Within ML-r2SCAN, Lu2O2S (space group P-3m1) is found to have an electronic dielectric constant of 4.82.
CaGd2O4 (space group Cmcm) was studied in ML-HSE06, where its electronic dielectric constant equals 3.82.